C₁₀H₁₂N₆O₂ in P2₁
functional: ML-r2SCAN+rVV10
average electron effective mass: 5.6 m₀